Estimates for ideal, clean interfaces

crystal & theory & work of separation [J/m²] \\
\hline
Fm-3m Cs2PtCl6(110) on P2/c ScTaO4(110) & ML-r²SCAN+rVV10 & 0.34 \\